ML estimates for real and hypothetical materials

Q: What does ML-r²SCAN+rVV10 give for Ba$_2$YMnSe$_5$ [Cmc2$_1$] (remark: without LO-TO splitting)?
A: The maximum zone-center phonon frequency (no LO-TO splitting) is 269 cm^-1.

Q: What does ML-DFT (r2SCAN) give for an isolated Ga solute atom in α-Al?
A: The heat of solution ΔH$_{sol}$ from the pure element is 0.3 eV.